Machine-learning estimates, not calculations

We ran ML-estimated HSE06 on K on Al's site next to Mo on Al's site in alpha-Al2O3 (R-3c) and found that its pair binding energy (K(Al)²⁻ + Mo(Al)²⁺ ⇌ (K(Al)-Mo(Al))⁰, isolated defects minus complex) is 2.09 eV.
When Al on Zn's site next to Si on Zn's site in zinc-blende ZnS (F-43m) is calculated with ML-predicted HSE06, the pair binding energy (Al(Zn)⁺ + Si(Zn)⁰ ⇌ (Al(Zn)-Si(Zn))⁺, isolated defects minus complex) is 0.23 eV.
When a complex of Sc at the Ga position and Hf at the Ga position (ScGa–HfGa) in CuAu-type InGaAs2 (alloy in an ordered configuration) is calculated with estimated HSE06, the pair binding energy (E_F at the CBM, isolated defects minus complex) is 0.03 eV.
We ran estimated HSE06 on the complex formed by Br on the As site and an interstitial Ni atom in zinc-blende gallium arsenide and found that its pair binding energy (neutral pair from neutral constituents, isolated defects minus complex) is 0.29 eV.